CuGeF₆ (#14), V_{Cu} defect by ML-DD-RSH-CAM (remark: further charges may be stable) => E(1+/0) - E_VBM 2.68 eV
AgScW₂O₈ (#13), Hᵢ defect by ML-DD-RSH-CAM (remark: further charges may be stable) => E(1+/0) - E_VBM 3.31 eV
yttrium phosphate (#63), Co_{Y} defect by ML-DFT-HSE06 (remark: further charges may be stable) => E(1+/0) - E_VBM 0.32 eV
Ca₂Si₄S₅O₅ (#164), F_{O} defect by ML-DFT-HSE06 (remark: further charges may be stable) => E(1+/0) - E_VBM 3.02 eV
ordered Ga₀.₁₂₅Al₀.₈₇₅As (#8), As_{Ga} defect by ML-r2SCAN with HSE06 band edges (remark: further charges may be stable) => E(1+/0) - E_VBM 1.02 eV
CuZn2GaSe4 (I-42m), Mg on Cu's site by ML-r2SCAN with HSE06 band edges (remark: further charges may be stable) => E(1+/0) - E_VBM 1.78 eV
Ag₂InAlSe₄ (#82), Y_{Ag} defect by ML-DFT-HSE06 (remark: further charges may be stable) => E(1+/0) - E_VBM 1.55 eV
Li₂InGaO₄ (#164), V_{O} defect by ML-DD-RSH-CAM (remark: further charges may be stable) => E(1+/0) - E_VBM 3.98 eV